At the ML-r2SCAN+rVV10 with HSE06 band edges level, Al3Sc(111)/Mg2SiO4(100) shows an electron Schottky barrier of 2.78 eV. At the ML-r2SCAN level, Hf2N4NaTi (#166) shows an E_f of -1.65 eV per atom. At the ML-r2SCAN0 level, Hf15MoO32 (#1) shows an electronic dielectric constant of 4.17. According to ML-r2SCAN, CoIn6Mg15Sc2 (#6) has an estimated electronic band gap of 0.00 eV. According to ML-r2SCAN with HSE06 band edges, Mg substituting for Al (Mg_{Al}) in AlN2Sb (#156) (remark: further charges may be stable) has a (-1/0) defect level above the top of the valence band of 0.17 eV. At the ML-r2SCAN+rVV10 level, Bi2In2La5 (#64) shows an E_f of -0.90 eV per atom. According to ML-HSE06 with spin–orbit coupling, the InGaN (In fraction 0.1875)/GaN interface, (0001) orientation, at the in-plane lattice constant of AlN (remark: this method failed a lab check) has an electron barrier from the first layer into the second layer of 0.60 eV. At the ML-RPBE level, the zirconium silicate (211) surface (#88) shows a RPBE E_ad(OH) of 1.15 eV. At the ML-r2SCAN+D3 level, amorphous Ge46Mg21Se33 (remark: a learned potential made the glass) shows an energy of formation of -0.48 eV per atom. According to ML-r2SCAN+rVV10 with HSE06 band edges, Na(110) on TeO2(100) (paratellurite structure) has an electron Schottky barrier of 1.29 eV. At the ML-r2SCAN+rVV10 level, GaSbSe (Cmme) shows a Tr(κ_L)/3 of the isotopically pure material at room temperature (BTE, r2SCAN functional) of 6.2 W/(m·K). At the ML-HSE06 level, lithium ammonium sulfate (#104) shows an estimated electronic band gap of 7.21 eV. At the ML-PBEsol level, AlBeHfIr4Ti (#123) shows a bulk modulus of 251 GPa. At the ML-r2SCAN level, WNiSi (Pnma) (remark: without LO-TO splitting) shows an ω_max(Γ) of 452 cm^-1. At the ML-DD-r2SCANH with spin-orbit coupling level, Sr3LuFeO6 (Cmce) shows an estimated electronic band gap of 4.41 eV. According to ML-r2SCAN with HSE06 band edges, a F-site vacancy (V_{F}) in F6LiNaPd (#61) (under the most favorable growth conditions for the defect) (remark: further charges may be stable) has a defect formation energy at mid-gap of 0.94 eV.